Rough figures, taken from calculations and perturbed at random

When Al on Ge's site next to Al on Ge's site in α-quartz GeO2 (space group P3121) is calculated with approximate HSE06 (remark: the host may rearrange around Al_Ge–Al_Ge(+1); a lower state of Al_Ge–Al_Ge(+1) may be missing), the ε(+1/-1) above the valence band maximum is 1.37 eV. We ran approximate HSE06 on a complex of bismuth in place of one silicon atom and an extra, interstitial chlorine atom in silicon (remark: Bi_Si–Cl_i(+2) is lower with its parts further apart) and found that its +2/0 charge-state transition energy above the VBM is 0.34 eV. When interstitial O and an extra N atom between lattice sites on neighbouring sites in 4H-SiC (space group P63mc) is calculated with approximate HSE06 (remark: N_i–O_i can rearrange into a lower defect; the host may rearrange around N_i–O_i(+1)), the energy of the +1/-1 transition above the valence band top is 1.71 eV. We ran approximate HSE06 on Ga replacing an As atom in zinc-blende GaAs and found that its thermodynamic 0/-1 level above the valence band is 0.21 eV. We ran approximate HSE06 on Na on Mg's site next to Na on Mg's site in rock-salt MgO and found that its E(-1/-2) − E_VBM is 1.25 eV. When Ag on the Zn site paired with N in place of one O atom in wurtzite ZnO (space group P63mc) is calculated with approximate HSE06, the +3/+2 ionization level above the VBM is -0.05 eV. We ran approximate HSE06 on Y substituting for Al next to a V_N vacancy in wurtzite AlN (space group P63mc) and found that its transition level for +1/0 relative to the VBM is 3.73 eV. When a complex of a single F interstitial and S occupying one O site at nearest-neighbour separation in α-quartz SiO2 is calculated with approximate HSE06, the transition level above valence band (0/-1) is 3.72 eV. We ran approximate HSE06 on substitutional Ba on the Hf sublattice in m-HfO2 (remark: the host may rearrange around Ba_Hf(0)) and found that its (0/-2) level measured from the valence band maximum is 1.31 eV. When a nearest-neighbor pair of Zr in place of one Al atom and Zn substituting for Al in α-Al2O3 is calculated with approximate HSE06 (remark: Zn_Al–Zr_Al(-3) has rearranged away from the named sites; some electrons of Zn_Al–Zr_Al(-3) may be the host's own), the -1/-3 ionization level above the VBM is 7.52 eV.